# Surrogate-model predictions for real and hypothetical materials (not calculations)

ML-DFT-r2SCAN predicts that NaBaN2H5F4 in Pna21 has an elastic tensor component C66 of 15.8 GPa.
ML-DFT-r2SCAN predicts that Ir2ThSi2 in P4/nmm has an elastic tensor component C66 of 86.2 GPa.
ML-DFT-r2SCAN predicts that TaPd4 in I4/m has an elastic tensor component C66 of 86.7 GPa.
ML-DFT-r2SCAN gives In2MnIO8 in Cmmm an elastic tensor component C66 of 23.2 GPa.
ML-DFT-r2SCAN gives Bi2InIr7 in I4/mmm an elastic tensor component C66 of 100.0 GPa.
ML-r2SCAN+rVV10 gives HgAg2GeF2S2 in C2 an elastic tensor component C66 of 9.4 GPa.
ML-DFT-r2SCAN gives Ag4Zn7NbSr6 in I4/mmm an elastic tensor component C66 of 19.6 GPa.
ML-r2SCAN+rVV10 predicts that MgBa2SbAs in Cmc2_1 has an elastic tensor component C66 of 26.4 GPa.
ML-DFT-r2SCAN gives TbCo6Ga6 in Immm an elastic tensor component C66 of 61.0 GPa.
ML-DFT-r2SCAN gives GaCoMg2Ba in P4/mmm an elastic tensor component C66 of 21.4 GPa.
ML-r2SCAN+rVV10 predicts that SnAuAs2 in Cmmm has an elastic tensor component C66 of 32.7 GPa.
ML-DFT-r2SCAN gives Co2Gd2O in Immm an elastic tensor component C66 of 48.5 GPa.
ML-DFT-r2SCAN gives In2Ba2Sr2N in I4_1/amd an elastic tensor component C66 of 22.1 GPa.
ML-DFT-r2SCAN gives Pd2Mg2Si3 in C2/m an elastic tensor component C66 of 38.3 GPa.
ML-DFT-r2SCAN gives HfCu2TeSe2 in C2/m an elastic tensor component C66 of 23.5 GPa.
ML-r2SCAN+rVV10 gives C18H20Mn2As10O12 in P-1 an elastic tensor component C66 of 7.0 GPa.
ML-DFT-r2SCAN gives BiSbPd6 in Pmm2 an elastic tensor component C66 of 22.7 GPa.
ML-DFT-r2SCAN predicts that SrCN2 in Pnma has an elastic tensor component C66 of 16.9 GPa.
ML-DFT-r2SCAN gives In2Ag2Ti3 in I4/m an elastic tensor component C66 of 54.0 GPa.
ML-r2SCAN+rVV10 gives V3Ba6O2 in I4/mmm an elastic tensor component C66 of 16.1 GPa.
ML-DFT-r2SCAN gives FZrAu2 in P4mm an elastic tensor component C66 of 45.7 GPa.
ML-DFT-r2SCAN predicts that ReInO4 in P2_1/c has an elastic tensor component C66 of 58.6 GPa.
ML-DFT-r2SCAN predicts that MnAu6Al in P4/mmm has an elastic tensor component C66 of 23.9 GPa.
ML-DFT-r2SCAN gives Ta5B4Rh15 in P4/mmm an elastic tensor component C66 of 139.4 GPa.